formula & space group & method & C33 [GPa] \\
\hline
Ta2W4Mo intermetallic & R-3m, rhombohedral & ML-r2SCAN & 439 \\
Sc2RuAu & P4/mmm & ML-r2SCAN & 180 \\
manganese titanium sulfide MnTi3S6 & R-3, rhombohedral & ML-r2SCAN & 93 \\
ScHf3F15 & R-3c & ML-r2SCAN & 196 \\
BaCa2Ti5PtO15 & P4mm, tetragonal & ML-r2SCAN & 279 \\
GeAs2Se4 & R3m, rhombohedral & ML-r2SCAN+rVV10 & 37 \\
aluminum titanium oxide Al2Ti7O15 & P-1, triclinic & ML-r2SCAN+U & 330 \\
Pd4Nb3Zn intermetallic & I4/mmm, tetragonal & ML-r2SCAN & 259 \\